formula; symmetry; method; permittivity at 633 nm (ε1)
LiPd2Cu2; Amm2; ML-r2SCAN meta-GGA; -7.1